Estimates from a network trained on simulations for real and hypothetical materials (not calculations):

CuCdBr₄·4H₂O [P1̄, no. 2]; ML-r2SCAN+rVV10; shear modulus 8.8 GPa
a-Sc₀.₇₃Ga₀.₁₉Ta₀.₀₅In₀.₀₃O₁.₅₅; ML-r²SCAN (remark: a learned potential made the glass); static dielectric constant 18.8
film of crystalline Nb₃MoC₄ on Al₂O₃; ML-r²SCAN (remark: a learned potential made the glass; this method failed a lab check); effective work function 4.10 eV
amorphous SiO₂/HfO₂ gate stack with 75% Ce–25% Ca oxide dipole layer; ML-r²SCAN (remark: a learned potential made the glass; this method failed a lab check; the HfO2 is largely crystalline); threshold shift -0.546 V